Values estimated by a neural network for known or invented materials (not first-principles results):

Crystal  Symmetry  Theory  Result
Sr2Ca3Si2N6  C2/m  ML-r2SCAN meta-GGA  rigidity modulus 50 GPa
AlZn₂IrSc₄  R-3m  ML-r2SCAN meta-GGA  ΔHf -0.62 eV per atom